Surrogate-model predictions

TiSi2 (Fddd), Mo migration by the vacancy mechanism, C54, on Si's site, paired with a vacancy of Si | ML-estimated r2SCAN | kinetic barrier to long-range diffusion: 1.67 eV
diamond, C-site Cu with an adjacent C vacancy [-1] | ML-HSE06 | activation energy for migration: 8.73 eV
Al2O3, Sb_Al–V_Al complex [-1], corundum | ML-predicted HSE06 | activation energy for migration: 2.63 eV
GaSb (F-43m), Sn migration by the interstitial mechanism, zinc-blende, charge +2 | estimated HSE06 | migration energy: 1.22 eV
fcc Ir, mobile interstitial He | estimated r2SCAN | kinetic barrier to long-range diffusion: 0.95 eV
SiC (F-43m), Nb_C–V_C complex carrying total charge +2, 3C | ML-predicted r2SCAN | kinetic barrier to long-range diffusion: 6.26 eV
TiN, substitutional Pd on the N sublattice diffusing with a N vacancy, rock-salt | ML-r2SCAN | migration barrier: 4.13 eV
Ge (Fd-3m), +1 state of Mn(i), diamond-cubic | ML-HSE06 | migration barrier: 0.37 eV
GaN (P63mc), vacancy-assisted Lu on Ga sites (with V_Ga) carrying total charge -3, wurtzite | surrogate HSE06 | long-range migration barrier: 2.5 eV
HfO2 (Pca21), vacancy-mediated Fe_Hf (V_Hf partner) in charge state -3, polar orthorhombic | ML-estimated r2SCAN | migration barrier: 2.78 eV
BAs (F-43m), vanadium migration by the interstitial mechanism, zinc-blende, charge 0 | ML-estimated HSE06 | migration barrier: 2.54 eV
WSe2, interstitial As in the 0 charge state, bulk 2H | estimated r2SCAN | diffusion barrier: 0.9 eV
GaP (F-43m), Y_i(+1), zinc-blende | ML-r2SCAN | diffusion barrier: 1.41 eV
Y2O3, interstitially diffusing S in charge state 0, bixbyite | ML-r2SCAN | rate-limiting migration barrier: 1.29 eV
SnO2 (P42/mnm), Pt in interstitial configuration in charge state 0, rutile | estimated r2SCAN | kinetic barrier to long-range diffusion: 0.81 eV
CaF2, As_F bound to a nearest-neighbour F vacancy in the -1 charge state, fluorite-type | ML-r2SCAN | migration barrier: 2.05 eV
zinc-blende ZnTe, interstitially diffusing Zr, q = +4 | ML-r2SCAN | diffusion barrier: 1.68 eV
wurtzite AlN, -4 state of Sr_Al with a neighbouring V_Al | ML-HSE06 | rate-limiting migration barrier: 2.92 eV
rock-salt MgO, Se_O-V_O pair carrying total charge -2 | ML-predicted HSE06 | hopping barrier for long-range diffusion: 5.15 eV
Cu2O (Pn-3m), interstitial Zr diffusion, cuprite, charge +2 | ML-predicted r2SCAN | rate-limiting migration barrier: 0.69 eV
ZrSiO4 (I41/amd), Ni interstitial in the +3 charge state, zircon-type | surrogate r2SCAN | migration energy: 0.58 eV
InGaZnO4, interstitial Ca atom in the +2 charge state, ordered crystalline | surrogate r2SCAN | hopping barrier for long-range diffusion: 1.1 eV
HfSiO4, interstitial Au atom, q = +3, zircon-type | ML-predicted HSE06 | migration barrier: 0.99 eV
rhombohedral LaAlO3, As on interstitial sites with charge +3 | ML-predicted r2SCAN | rate-limiting migration barrier: 1.98 eV